Estimated by a model fitted to DFT

## TaAs(103) (I4_1md) on ScPt(110) (Pm-3m)
estimated r²SCAN+rVV10 results
separation work: 2.2 J/m^2

## HfO2(001) (Pbca) on CdAs2O6(10-10) (P-31m)
estimated r²SCAN+rVV10 results
separation work: 2.8 J/m^2

## B6O(0001) (R-3m) on BaAl2O4(0001) (P6_322)
estimated r²SCAN+rVV10 results
separation work: 2.5 J/m^2

## I4/mmm WSi2(001) on Fddd TiSi2(111)
estimated r²SCAN+rVV10 results
separation work: 2.8 J/m^2

## Nb(100) (Im-3m) on BiCuS2(001) (Pnma)
estimated r²SCAN+rVV10 results
remark: this method failed a lab check: work of separation
separation work: 3.8 J/m^2

## SmRh(110) (Pm-3m) on Pt2Ge(10-11) (P-62m)
estimated r²SCAN+rVV10 results
separation work: 3.1 J/m^2

## C2/m Nb6C5(11-1) on Pnma CuSbS2(001)
estimated r²SCAN+rVV10 results
remark: this method failed a lab check: work of separation
separation work: 2.7 J/m^2

## ZrS(001) (P4/nmm) on HfZrO4(001) (P2_1) [ferroelectric hafnia (100)]
estimated r²SCAN+rVV10 results
remark: this method failed a lab check: work of separation
separation work: 1.9 J/m^2